According to ML-r2SCAN meta-GGA, the Sc5Sn3/CdTe(001) interface has an interfacial energy of -0.43 J/m^2.